Estimated by a model fitted to DFT

* ferroelectric orthorhombic HfO<sub>2</sub>, fluorine interstitial defect next to a sulfur-on-oxygen substitution (F<sub>i</sub>–S<sub>O</sub>): ML-estimated HSE06 binding energy (positive if they attract) (S_O(-1) + F_i(-1) → S_O–F_i(-2)) 0.42 eV
* α-quartz GeO<sub>2</sub> (P3<sub>1</sub>21, #152), sulfur-on-oxygen substitution next to a bromine-on-oxygen substitution (S<sub>O</sub>–Br<sub>O</sub>): ML-HSE06 binding energy (positive if they attract) (Br_O(+1) + S_O(+1) → Br_O–S_O(+2)) -0.2 eV